> what's the room-temperature ML-estimated incompressibility of Nb0.75Ta0.25BO4?
293 gigapascals
Yes — the room-temperature ML-estimated bulk modulus K of Sr2Li3Al2Ge2N7 is 100 GPa.
Sb2Se5 is characterized by a room-temperature ML-estimated modulus of compression of 23.9 GPa.
It is known that CaK3B2F11 has an ML-estimated polycrystalline bulk modulus of 28.3 GPa.
Al2B13 sample notes — ML-estimated bulk modulus should be 180 GPa.
For comparison, PdK4I6 has an ML-estimated bulk modulus B of 12 gigapascals.
Thanks — so Ag8NiSO8 has an ML-estimated bulk modulus B of 51 gigapascals, right?
yeah CuAl4Te3S4 has an ML-estimated modulus of compression of 49.0 GPa
Under ambient conditions, YIn6P10Al3 has an ML-estimated bulk modulus of 78 gigapascals.
The accepted ML-estimated bulk modulus of MgSr2Si2S7 is 46.9 GPa.